Calculated results with some random noise added

Calculations on a S_O substitution next to Ti on the Ga site in beta-Ga2O3 with approximate HSE06 yield a binding energy (positive if they attract) (S_O(0) + Ti_Ga(+1) → S_O–Ti_Ga(+1)) of 0.03 eV. With approximate HSE06, we obtain for the Ba_Hf-Ti_Hf complex in monoclinic HfO2 a fixed-charge binding energy for Ba_Hf(-2) + Ti_Hf(-1) → Ba_Hf–Ti_Hf(-3) of -0.01 eV.